Surrogate-model predictions

a magnesium(101̄1) (P6₃/mmc)/Pt₂Ge(112̄1) (P6̄2m) junction was studied in ML-r2SCAN+rVV10, where its work of separation equals 2.9 J/m².
Pnma LaInO3(100) on P-43m Cu3TaSe4(110) was studied in ML-r2SCAN+rVV10, where its work of separation equals 0.9 J/m².
a scandium trialuminide (100) (Pm3̄m)/erbium arsenide (100) (Fm3̄m) junction was studied in ML-r2SCAN+rVV10, where its work of separation equals 1.8 J/m².
a niobium-tin(100) (Pm3̄n)/scandium dodecaboride (100) (Fm3̄m) junction was studied in ML-r2SCAN+rVV10, where its work of separation equals 5 J/m².
Within ML-r2SCAN+rVV10, a lanthanum dihydride (111) (Fm3̄m)/Ti₅Se₄(110) (I4/m) junction is found to have a work of separation of 1.1 J/m².
Within ML-r2SCAN+rVV10, a nickel monoaluminide (110) (Pm3̄m)/SmSI(0001) (R3̄m) junction (remark: this method failed a lab check: work of separation) is found to have a work of separation of 0.3 J/m².
a HoMg(100) (Pm3̄m)/SrHg(110) (Pm3̄m) junction was studied in ML-r2SCAN+rVV10, where its work of separation equals 1.6 J/m².
I4/mmm SrGa4(101) on Pnma SrNbO3(010) was studied in ML-r2SCAN+rVV10, where its work of separation equals 1.4 J/m².
Within ML-r2SCAN+rVV10, a palladium tetrafluoride (100) (Fdd2)/AgScO₂(0001) (R3̄m) junction is found to have a work of separation of 1.9 J/m².
a potassium tetrachloroplatinate (201) (P4/mmm)/calcium orthogermanate (100) (Pnma) junction was studied in ML-r2SCAN+rVV10, where its work of separation equals 0.5 J/m².
a zinc aluminum telluride (100) (I4̄)/gallium phosphide (100) (F4̄3m) junction was studied in ML-r2SCAN+rVV10, where its work of separation equals 1.7 J/m².
Within ML-r2SCAN+rVV10, Sr(111) on TiO2-ended SrTiO3(001) (cubic perovskite structure) (remark: this method failed a lab check: a work of adhesion's change between two substrates) is found to have a work of separation of 2.1 J/m².
an iridium oxide (110) (P4₂/mnm)/manganese sulfide (100) (Fm3̄m) junction was studied in ML-r2SCAN+rVV10 (remark: this method failed a lab check: work of separation), where its work of separation equals 1.4 J/m².
Within ML-r2SCAN+rVV10, a tantalum dioxide (101) (P4₂/mnm)/Co₂FeAl(110) (Fm3̄m) junction is found to have a work of separation of 2.5 J/m².
Pnma Sr2Si(001) on I41/a CaWO4(001) was studied in ML-r2SCAN+rVV10, where its work of separation equals 0.7 J/m².
Within ML-r2SCAN+rVV10, a niobium triselenide (101̄) (P2₁/m)/tantalum pentoxide (110) (C2/c) junction (remark: this method failed a lab check: work of separation) is found to have a work of separation of 0.4 J/m².
Pmmn Cu3Sn(001) on Ibam SiS2(110) was studied in ML-r2SCAN+rVV10 (remark: this method failed a lab check: work of separation), where its work of separation equals 0.3 J/m².
an indium(I) iodide (010) (Cmcm)/potassium hexafluorosilicate (111) (Fm3̄m) junction was studied in ML-r2SCAN+rVV10, where its work of separation equals 0.2 J/m².
a thulium(101̄1) (P6₃/mmc)/hafnium(0001) (P6₃/mmc) junction was studied in ML-r2SCAN+rVV10, where its work of separation equals 2.9 J/m².
P-6m2 WN(0001) on Amm2 BaTiO3(100) was studied in ML-r2SCAN+rVV10 (remark: this method failed a lab check: work of separation), where its work of separation equals 2.9 J/m².
Within ML-r2SCAN+rVV10, a hafnium dihydride (101) (I4/mmm)/copper(I) iodide (101̄0) (P6₃mc) junction (remark: this method failed a lab check: work of separation) is found to have a work of separation of 0.9 J/m².
Within ML-r2SCAN+rVV10, Fm-3m Ag(100) on I4/mmm Ba2SnO4(001) (remark: this method failed a lab check: work of separation) is found to have a work of separation of 0.6 J/m².
Within ML-r2SCAN+rVV10, a titanium(0001) (P6₃/mmc)/MnIr(112) (P4/mmm) junction is found to have a work of separation of 5.1 J/m².
a cobalt(101̄0) (P6₃/mmc)/magnesium(0001) (P6₃/mmc) junction was studied in ML-r2SCAN+rVV10, where its work of separation equals 2.8 J/m².
Within ML-r2SCAN+rVV10, Pnnm CuSe2(010) on P4/mbm V3B2(110) is found to have a work of separation of 4.2 J/m².
Within ML-r2SCAN+rVV10, P63/mmc Zr(0001) on Pna21 MgSiN2(100) (remark: this method failed a lab check: work of separation) is found to have a work of separation of 2.8 J/m².
Within ML-r2SCAN+rVV10, a Nb₅Se₄(100) (I4/m)/tantalum diboride (101̄1) (P6/mmm) junction is found to have a work of separation of 0.9 J/m².
TaN-ended ditantalum nitride (1̄21̄1) with an iridium(111) overlayer was studied in ML-r2SCAN+rVV10 (remark: this method has passed no lab check, and failed one on pairs that react), where its work of separation equals 5.2 J/m².
Within ML-r2SCAN+rVV10, a dimolybdenum carbide (010) (Pbcn)/dicobalt silicide (101) (Pnma) junction is found to have a work of separation of 5 J/m².
a FeNi₃(111) (Pm3̄m)/trinickel diselenide (101̄1) (R32) junction was studied in ML-r2SCAN+rVV10, where its work of separation equals 2.4 J/m².
Within ML-r2SCAN+rVV10, B-ended niobium diboride (0001) with a calcium(111) overlayer (remark: this method has passed no lab check, and failed one on pairs that react) is found to have a work of separation of 3.2 J/m².
Within ML-r2SCAN+rVV10, a Nb₂B₃(010) (Cmcm)/ScPdSb(100) (F4̄3m) junction (remark: this method failed a lab check: work of separation) is found to have a work of separation of 2.6 J/m².